Learned estimates of DFT results for known or invented materials:

According to ML-r2SCAN+rVV10, Ba3Sc2P4 (space group Pnma) has a phonon free energy at 1000 K of -406 meV/atom.
At the ML-r2SCAN meta-GGA level, LaZrGe4 (space group No. 38) shows a spectral reflectance R(λ) at 450 nm of 50.6 %.
According to ML-r2SCAN+U+rVV10, C4H8N2MgO6 (space group No. 14) has an average volume per atom of 9.04 Å³/atom.
At the ML-r2SCAN meta-GGA level, Ga2ScS4 (space group No. 8) shows an atomization energy per atom of 4.30 eV per atom.
At the ML-r2SCAN+rVV10 shifted to the HSE06 gap level, C8H13Br2NO (space group No. 4) shows a RI at 589 nm of 1.72.
At the ML-GGA-PBEsol level, Lu2Co15Rh2 (space group R-3m) shows a highest magnetic moment on any atom of 1.65 μB.
According to ML-r2SCAN+rVV10, Ra2Ca(BO3)2 (space group No. 12) has a total magnetic moment per atom of 0.000 μ_B/atom.
According to ML-r2SCAN+U, PWO3 (space group No. 2) has a total magnetic moment per atom of 0.000 μ_B/atom.
At the ML-r2SCAN meta-GGA level, Ca2SiO4 (space group No. 7) shows an electron effective mass along [001] of 0.51 m0.
According to ML-r2SCAN+U, Na2CaCoO4 (space group I-4) has an electron density-of-states effective mass of 15.2 m0.
At the ML-r2SCAN meta-GGA level, La4SnP4Pd3Rh3 (space group No. 12) shows a resistivity scaling figure of merit ρλ for the best axis of 18.0 ×10⁻¹⁶ Ω m².
According to ML-r2SCAN meta-GGA, CeCd3 (space group No. 225) has a phonon free energy at 200 K of -27.2 meV/atom.
At the ML-r2SCAN meta-GGA level, Zr3N2Se2 (space group No. 166) shows a total magnetic moment per atom of 0.000 μ_B/atom.
According to ML-r2SCAN and HSE06, spinel Co3S4 has an ionic contribution to the dielectric constant of 0.89.
According to ML-r2SCAN meta-GGA, TaVSnC (space group P-3m1) has a Fermi-surface rms average of vF of 5.02 ×10⁵ m/s.
According to ML-r2SCAN meta-GGA, ordered Cu3Ge0.25Si0.75 (space group No. 123) has an imaginary part of the interband dielectric function at 1.25 eV of 17.3.
According to ML-r2SCAN meta-GGA, Sr3YGa4 (space group No. 123) has a Poisson ratio of 0.237.
According to ML-r2SCAN meta-GGA, YPd2Zn2 (space group No. 139) has a hyperbolic bandwidth of 0.000 eV.
According to ML-r2SCAN meta-GGA, Y4As3Sn (space group No. 139) has a spectral reflectance R(λ) at 633 nm of 34.0 %.
At the ML-r2SCAN+rVV10 level, KH (space group No. 225) shows a Poisson ratio of 0.207.
At the ML-r2SCAN+rVV10 level, Sr3Ca3Po2Te4 (space group No. 9) (T/K = 300) shows a heat-capacity-weighted relative anharmonic linewidth (% of phonon frequency) of 1.39.
According to ML-r2SCAN meta-GGA, Hf4Mo2PtAu (space group P21212) has an imaginary part of the interband dielectric function at 3 eV of 16.3.
At the ML-r2SCAN+SOC level, C9H19O4HfSi (space group No. 4) shows a spin splitting of the conduction band of 1.0 meV.
At the ML-r2SCAN meta-GGA level, ordered LaGa1.5In1.5 (space group No. 47) shows an E_coh with spin-orbit coupling of 3.36 eV per atom.